Estimates, from a fitted model

For each compound: ML-estimated Young's modulus [gigapascals]; ML-estimated coefficient of thermal conductivity [W/(m K)]; ML-estimated Debye temperature [K]; ML-estimated formation enthalpy [eV per atom]
InCoNi 147, 20.3, 294, -0.07
ErSi$_3$Co 182, 19.4, 437, -0.63
MgZr2O5 (space group Cmcm) 206, 6.3, 570, -3.61
TiMn 156, 23.3, 434, -0.27
Ti$_2$Ta$_3$C$_2$N$_3$ 454, 26.4, 572, -1.23
Ru$_{0.75}$Mo$_{0.25}$ 410, 37.6, 482, -0.06
Ti$_{0.4}$Hf$_{0.6}$N 425, 41.6, 532, -1.90
SmBr$_2$ 28.0, 1.06, 158, -2.08
EuGe$_3$Pt$_{0.3}$Pd$_{0.7}$ 94, 15.0, 250, -0.65
Nb$_{0.7}$Mo$_{0.3}$C 481, 33.1, 761, -0.54
Na$_{1.002}$Ga$_{0.8192}$Al$_{0.2048}$Si$_{1.979}$O$_6$ 182, 4.97, 671, -2.89
Ti0.59Fe1.41O3 180, 5.2, 541, -2.20
SrTiNi2Sb2 99, 2.27, 282, -0.74
Ni$_{0.89}$Cu$_{0.11}$ 211, 150, 447, -0.04
cubic Cr$_{0.85}$Fe$_{0.15}$ (space group Im$\bar{3}$m, No. 229) 279, 13.0, 569, 0.08
SmNb4C4 309, 20.1, 528, -0.64